Properties predicted by machine learning for known or invented materials.

ML-r2SCAN + spin-orbit coupling predicts that CuGeAsS (#160) has a hole-band spin splitting of 3.66 meV. ML-r2SCAN + spin-orbit coupling gives Y2Si3O9 (P-6m2) a hole-band spin splitting of 0.02 meV. ML-r2SCAN + spin-orbit coupling gives C10H8CdCl2I2Bi2 (#14) a hole-band spin splitting of 0.00 meV. ML-r2SCAN + spin-orbit coupling gives Cs2K2SrCl6 (#12) a hole-band spin splitting of 0.00 meV. ML-r2SCAN + spin-orbit coupling predicts that KLa(NH2)4 (#15) has a hole-band spin splitting of 0.00 meV. ML-r2SCAN + spin-orbit coupling predicts that Bi2Zr5O13 (#14) has a hole-band spin splitting of 0.00 meV. ML-r2SCAN + spin-orbit coupling gives C16H16GaClFeO3 (#2) a hole-band spin splitting of 0.00 meV. ML-r2SCAN + spin-orbit coupling predicts that Sr6P3Br2Cl (#164) has a hole-band spin splitting of 0.00 meV. ML-r2SCAN + spin-orbit coupling predicts that Rb2CsTaS4 (#121) has a hole-band spin splitting of 0.04 meV. ML-r2SCAN + spin-orbit coupling gives Ca3Bi2TiO8 (#4) a hole-band spin splitting of 2.93 meV. ML-r2SCAN + spin-orbit coupling gives SrB2O4 (R-3c) a hole-band spin splitting of 0.00 meV. ML-r2SCAN + spin-orbit coupling predicts that C18H24MgN10O6 (P-1) has a hole-band spin splitting of 0.00 meV. ML-r2SCAN + spin-orbit coupling predicts that ordered Ba0.5Sr0.5S (#129) has a hole-band spin splitting of 0.00 meV. ML-r2SCAN + spin-orbit coupling predicts that Si6H6IN3 (#14) has a hole-band spin splitting of 0.00 meV. ML-r2SCAN + spin-orbit coupling gives CaP4O11 (#14) a hole-band spin splitting of 0.00 meV. ML-r2SCAN + spin-orbit coupling predicts that Fe2O2S (#58) has a hole-band spin splitting of 0.00 meV. ML-r2SCAN + spin-orbit coupling gives C16H18P2O3 (P21) a hole-band spin splitting of 0.01 meV. ML-r2SCAN + spin-orbit coupling predicts that CsNa3O2 (P-4m2) has a hole-band spin splitting of 0.01 meV. ML-r2SCAN + spin-orbit coupling predicts that Si7F7N3Te6 (#2) has a hole-band spin splitting of 0.00 meV. ML-r2SCAN + spin-orbit coupling gives K3CeY3Se8 (R-3m) a hole-band spin splitting of 0.00 meV. ML-r2SCAN + spin-orbit coupling predicts that CaZnCr2O8 (#99) has a hole-band spin splitting of 0.00 meV. ML-r2SCAN + spin-orbit coupling gives FrCsRb4Na4Re2O12 (#12) a hole-band spin splitting of 0.00 meV. ML-r2SCAN + spin-orbit coupling predicts that rubidium sesquioxide (#62) has a hole-band spin splitting of 0.00 meV. ML-r2SCAN + spin-orbit coupling gives NaLiRhF5 (#15) a hole-band spin splitting of 0.00 meV.